Surrogate-model predictions

When rhodium (111) deposited on OsAl2 (110) is calculated with estimated r2SCAN+rVV10 (remark: this method failed a lab check: work of separation), the ideal work of separation (W_sep) is 5 J m⁻². When TaMoN (001) deposited on Ba2ZrO4 (001) is calculated with estimated r2SCAN+rVV10 (remark: this method failed a lab check: work of separation), the ideal work of separation (W_sep) is 1.1 J m⁻². When sodium chloride (110) deposited on Bi2GeTe4 (0001) is calculated with estimated r2SCAN+rVV10, the ideal work of separation (W_sep) is 0.24 J m⁻². We ran estimated r2SCAN+rVV10 on cobalt digermanide (110) deposited on cubic cadmium sulfide (110) (remark: this method failed a lab check: work of separation) and found that its ideal work of separation (W_sep) is 1.25 J m⁻². When Fm-3m ThGe(100) on I4/mmm SrGa4(103) is calculated with estimated r2SCAN+rVV10, the ideal work of separation (W_sep) is 1.51 J m⁻². When barium (110) on top of lithium phosphate (110) is calculated with estimated r2SCAN+rVV10 (remark: this method failed a lab check: a work of adhesion's change between two substrates), the separation work is 0.49 J m⁻². We ran estimated r2SCAN+rVV10 on lead (001) on top of sodium oxide (110) (remark: this method failed a lab check: a work of adhesion's change between two substrates) and found that its separation work is 0.66 J m⁻². We ran estimated r2SCAN+rVV10 on magnesium (0001) deposited on indium monotelluride (111) and found that its ideal work of separation (W_sep) is 0.98 J m⁻². We ran estimated r2SCAN+rVV10 on titanium nitride (001) on top of C-terminated Ti3AlC (111) (remark: this method has passed no lab check, and failed one on pairs that react) and found that its separation work is 2.4 J m⁻². When CuScS2 (11-20) deposited on TbNiSb (110) is calculated with estimated r2SCAN+rVV10, the ideal work of separation (W_sep) is 1.47 J m⁻². When R-3m Sb(0001) on Fm-3m NaF(100) is calculated with estimated r2SCAN+rVV10 (remark: this method failed a lab check: work of separation), the ideal work of separation (W_sep) is 0.22 J m⁻². We ran estimated r2SCAN+rVV10 on platinum monogermanide (001) deposited on Cu2CdSnTe4 (101) (remark: this method failed a lab check: work of separation) and found that its ideal work of separation (W_sep) is 1.29 J m⁻². When gallium phosphide (110) deposited on BaMg2As2 (0001) is calculated with estimated r2SCAN+rVV10, the ideal work of separation (W_sep) is 0.83 J m⁻². When gold (111) on top of lanthanum aluminate (10−10) is calculated with estimated r2SCAN+rVV10 (remark: this method failed a lab check: a work of adhesion's change between two substrates), the separation work is 0.75 J m⁻². We ran estimated r2SCAN+rVV10 on Pnma YAlO3(100) on C2/c GdNbO4(010) and found that its ideal work of separation (W_sep) is 1.31 J m⁻². We ran estimated r2SCAN+rVV10 on I4/mmm WSi2(001) on P4132 Mo3Al2C(100) and found that its ideal work of separation (W_sep) is 4.03 J m⁻². We ran estimated r2SCAN+rVV10 on Ir2Si (100) deposited on manganese aluminum (001) and found that its ideal work of separation (W_sep) is 4.72 J m⁻². When hexagonal lanthanum (0001) deposited on Zr2Se (110) is calculated with estimated r2SCAN+rVV10, the ideal work of separation (W_sep) is 2.2 J m⁻². When tin telluride (100) deposited on boron subarsenide (10-11) is calculated with estimated r2SCAN+rVV10, the ideal work of separation (W_sep) is 1.41 J m⁻². We ran estimated r2SCAN+rVV10 on hexagonal lanthanum (0001) deposited on lithium bromide (100) (remark: this method failed a lab check: work of separation) and found that its ideal work of separation (W_sep) is 0.44 J m⁻². When Sb2Te (0001) deposited on dicobalt silicide (101) is calculated with estimated r2SCAN+rVV10, the ideal work of separation (W_sep) is 1.99 J m⁻². When beryllium (0001) on top of N-terminated ditantalum nitride (0001) is calculated with estimated r2SCAN+rVV10 (remark: this method has passed no lab check, and failed one on pairs that react), the separation work is 2.76 J m⁻². We ran estimated r2SCAN+rVV10 on lanthanum tantalate (100) deposited on copper niobium selenide (110) and found that its ideal work of separation (W_sep) is 0.76 J m⁻². When Pm-3m PdCu3(110) on Pm-3m KMgF3(100) is calculated with estimated r2SCAN+rVV10 (remark: this method failed a lab check: work of separation), the ideal work of separation (W_sep) is 0.59 J m⁻². When ErMg (100) deposited on copper cadmium tin sulfide (001) is calculated with estimated r2SCAN+rVV10 (remark: this method failed a lab check: work of separation), the ideal work of separation (W_sep) is 3.71 J m⁻². We ran estimated r2SCAN+rVV10 on Fm-3m Ir(100) on P-4m2 HgCdTe2(100) [zincblende (110)] (remark: this method failed a lab check: work of separation) and found that its ideal work of separation (W_sep) is 2.36 J m⁻². When Ti6Ge5 (010) deposited on Nb3Au (100) is calculated with estimated r2SCAN+rVV10, the ideal work of separation (W_sep) is 3.48 J m⁻². When Al3Sc (111) on top of thorium dioxide (110) is calculated with estimated r2SCAN+rVV10 (remark: this method failed a lab check: a work of adhesion's change between two substrates), the separation work is 0.97 J m⁻². When P-3m1 Ta2C(01-11) on Pm-3m ScAl3(111) is calculated with estimated r2SCAN+rVV10, the ideal work of separation (W_sep) is 3.02 J m⁻². We ran estimated r2SCAN+rVV10 on chromium (100) deposited on TaNi2 (112) and found that its ideal work of separation (W_sep) is 4.04 J m⁻². We ran estimated r2SCAN+rVV10 on diiridium phosphide (111) deposited on trigonal lanthanum oxide (0001) (remark: this method failed a lab check: work of separation) and found that its ideal work of separation (W_sep) is 1.44 J m⁻². We ran estimated r2SCAN+rVV10 on diyttrium carbide (10-14) deposited on titanium monoxide (201) and found that its ideal work of separation (W_sep) is 2.05 J m⁻².